Surrogate-model predictions

4H-SiC, interstitially diffusing W with charge +2 by ML-r2SCAN -> migration energy 2.71 eV
Hf0.5Zr0.5O2 in hafnia's polar orthorhombic form, with Hf and Zr in alternate (001) planes, vacant hafnium site beside a Se_O substitution by ML-predicted HSE06 -> binding energy at E_F = mid-gap 2.24 eV
wurtzite GaN, single Cl interstitial with the As_N substitutional defect as its nearest neighbour by ML-predicted HSE06 (remark: shallow levels aren't counted) -> 0/-1 transition level relative to the CBM (downward) 0.63 eV
tetragonal ZrO2, Si_O–V_O pair, q = 0 by ML-predicted HSE06 -> migration energy 2.35 eV
Al2O3 in R-3c, rhenium hopping via vacancies, corundum, on Al's site, paired with a vacancy of Al, charge +1 by estimated r2SCAN -> migration barrier 3.13 eV
zinc-blende ZnS, Ga in interstitial configuration with charge +3 by ML-HSE06 -> activation energy for migration 1.38 eV
fluorite CaF2, first-neighbour pair formed by substitutional S on the F site and the Li_i defect by ML-predicted HSE06 (remark: shallow levels aren't counted) -> ε(+2/+1) referenced to the valence band edge 3.26 eV
monoclinic Ga2O3, Sn on the Ga sublattice and an extra Li atom between lattice sites on neighbouring sites by ML-HSE06 -> binding energy (positive if they attract) (Sn_Ga(+1) + Li_i(+1) → Sn_Ga–Li_i(+2)) -0.39 eV
InGaZnO4 in P2/m, substitutional Sb on the Zn site and one F atom in place of a host O atom side by side, an ordered alloy by ML-predicted HSE06 -> binding energy of the +2 complex -0.32 eV
MgO in Fm-3m, Hf_Mg-Zn_Mg pair by ML-estimated HSE06 (remark: shallow levels aren't counted) -> position of the +2/+1 level above the VBM 5.14 eV
monoclinic HfO2 in P21/c, B on Hf's site next to C on O's site by ML-estimated HSE06 -> complex binding energy with E_F at the host's own trapped hole's level 2.65 eV
α-quartz SiO2 in P3221, complex of one Fe atom in place of a host Si atom and K occupying one Si site at nearest-neighbour separation by ML-estimated HSE06 (remark: shallow levels aren't counted) -> transition level below conduction band (-1/-2) 4.66 eV
rutile TiO2, niobium atom occupying a titanium site next to scandium at a titanium site by estimated HSE06 (remark: shallow levels aren't counted) -> ε(+2/+1) referenced to the valence band edge 0.28 eV
ZnTe in F-43m, 0 state of Zn-site Ge with an adjacent Zn vacancy, zinc-blende by ML-predicted r2SCAN -> migration energy 1.74 eV
cubic Y2O3 in Ia-3, Sn atom occupying an Y site beside substitutional Cl on the O sublattice by ML-estimated HSE06 (remark: shallow levels aren't counted) -> transition level below conduction band (-1/-2) 0.62 eV
Si-I, 1NN complex of interstitial H with an interstitial Mn atom by surrogate HSE06 -> binding energy of the +1 complex 1.93 eV
In0.5Ga0.5As, with In and Ga in alternate (001) planes (the real alloy is mostly random), Si on the Ga sublattice immediately neighbouring Na occupying one Ga site by estimated HSE06 -> fixed-charge binding energy (q = 0) 0.49 eV
rutile GeO2 in P42/mnm, complex of S at an O site and the O vacancy by ML-predicted HSE06 -> binding energy (positive if they attract) (S_O(+2) + v_O(+2) → S_O–v_O(+4)) -0.18 eV
diamond-cubic Ge in Fd-3m, nearest-neighbor pair of a Zn_Ge substitution and oxygen on the germanium site by estimated HSE06 -> complex binding energy, O_Ge(+1) + Zn_Ge(-2) → O_Ge–Zn_Ge(-1) 1.46 eV